formula	symmetry	case	functional	remark	result
CaFeAlGe₂	P3m1	-	ML-r²SCAN	-	estimated band gap 0.00 eV
glassy Si₀.₄₈Sc₀.₃₄Mg₀.₁₈O₁.₁₆N₀.₃₃	-	-	ML-r²SCAN	a learned potential made the glass	estimated electronic gap counting tail states 3.32 eV
RbGa3GeSb2	Ama2	-	ML-HSE06	-	estimated band gap 0.20 eV
LiCaN	P4₂/mmc	-	ML-r²SCAN	-	effective mass of a hole (m*_h) 1.66 m_e
Na₂MnHfS₄	P2/m	S(Na)	ML-r²SCAN+rVV10 with HSE06 band edges	further charges may be stable	acceptor ionization energy (0/-) 0.71 eV
a-SiO₂/a-HfO₂ (oxide layer: 50% Li + 50% Yb)	-	-	ML-r²SCAN	a learned potential made the glass; this method failed a lab check; the HfO2 is largely crystalline	threshold voltage shift -0.653 V
Ag₂SeO₄	I4̄2m	silver interstitial migration, ion charge: 2, path: the easiest	ML-r²SCAN on a learned potential's paths	-	migration energy 0.11 eV
GaTaO₄	C2/m	Gaᵢ, at the allowed chemical potentials that minimize its formation energy	ML-r²SCAN with HSE06 band edges	further charges may be stable	formation energy with the Fermi level at midgap 0.75 eV